According to ML-r2SCAN+U+rVV10, K5MnPuNbO5F6 in P4 has a predicted band gap of 1.26 eV.